Formula	Space group	Method	Highest polar longitudinal optical phonon frequency [cm⁻¹]
Tc2O5F4	P-421m	ML-r2SCAN+U and HSE06	1091